Surrogate-model predictions

monoclinic HfO2 in P21/c, complex of substitutional lutetium on the hafnium sublattice and a vacant hafnium site / surrogate HSE06 (remark: shallow levels aren't counted) / ε(0/-1) above the valence band maximum 1.1 eV
beta-Ga2O3 in C2/m, Li_Ga-Sb_Ga pair / ML-HSE06 / binding energy with pair and constituents neutral 5.7 eV
bixbyite Y2O3, nearest-neighbour pair of the Be_Y substitutional defect and a single Si atom replacing Y / ML-estimated HSE06 (remark: shallow levels aren't counted) / transition level above valence band (+1/0) 1.32 eV
wurtzite GaN, N_Ga-Sn_Ga complex / surrogate HSE06 / association energy for N_Ga(+1) + Sn_Ga(+1) → N_Ga–Sn_Ga(+2) -0.19 eV
HfSiO4, diffusing C interstitials [+2], zircon-type / surrogate r2SCAN / kinetic barrier to long-range diffusion 1.53 eV
alpha-Ge, nearest-neighbour configuration of a single Fe interstitial and a single C atom replacing Ge / estimated HSE06 / association energy for C_Ge(0) + Fe_i(+1) → C_Ge–Fe_i(+1) 0.1 eV
CaF2 in Fm-3m, extra, interstitial Co atom beside Hf in place of one Ca atom / ML-HSE06 / complex binding energy, Hf_Ca(0) + Co_i(-1) → Hf_Ca–Co_i(-1) 0.9 eV
GaP, Ge in interstitial configuration with charge +2, zinc-blende / ML-estimated r2SCAN / migration barrier 1.39 eV